Values estimated by a neural network:

orthorhombic InGaN2(010) [wurtzite (10-10)] with a cubic ZrRh3(110) overlayer; ML-r2SCAN+rVV10 with HSE06 band edges (remark: this method failed a lab check); φ_Bn 0.10 eV
Bi(0001) on top of ZnTiO3(0001) (ilmenite structure); ML-r2SCAN+rVV10 with HSE06 band edges; φ_Bn 2.25 eV
orthorhombic Rh2O3(010)/tetragonal Na2HgO2(001) interface, fit 3; ML-r2SCAN+rVV10 with HSE06 band edges; valence band offset (Rh2O3 relative to Na2HgO2) 0.34 eV
Hf2Si(101) slab (Fddd); ML-RPBE; hydrogen adsorption energy calculated with the RPBE functional -0.91 eV
La2ZrMoO8 (Cmmm), (110) surface; ML-DFT (r2SCAN); γ_surf 0.62 J/m2
BaLaMgTaS6 (P21), (112) surface; ML-DFT (r2SCAN); γ_surf 0.58 J/m2
SrIrO3 (R3c), neutral O vacancy, O-rich; ML-r2SCAN+U; E_form 3.19 eV
KAgI2(001) slab (Cmcm); ML-DFT (r2SCAN); ionization energy 5.76 eV
tetragonal Hf3Ge2(111) with a cubic C(110) overlayer, fit 2; ML-r2SCAN+rVV10 (remark: this method failed a lab check); interface separation energy 4.57 J/m2
Ho5Co2Bi (I4/mcm), (103) surface; ML-DFT (r2SCAN); γ_surf 1.00 J/m2
Mg5Ba3O8 (P4/mmm); ML-r2SCAN, quasi-harmonic to first order; r2SCAN-calculated average linear thermal expansivity at T = 300 K 13.2 ppm/°C
HfSn/c-BN(001) contact; ML-DFT (r2SCAN); specific interfacial energy 2.41 J/m2